Surrogate-model predictions

CsCl-type NdZn(111)/hexagonal Co(10-11)
functional: estimated r²SCAN+rVV10
work of separation W_sep: 3.2 J/m2

B2 HoRh(100)/cubic GaP(100)
functional: estimated r²SCAN+rVV10
remark: this method failed a lab check: work of separation
work of separation W_sep: 3.5 J/m2

Fd-3m Ti2C(110) on Pm-3n Mo3Ga(110)
functional: estimated r²SCAN+rVV10
work of separation W_sep: 4.3 J/m2

fcc Au(110)/rhombohedral RbDyO2(10-14)
functional: estimated r²SCAN+rVV10
remark: this method failed a lab check: work of separation
work of separation W_sep: 0.9 J/m2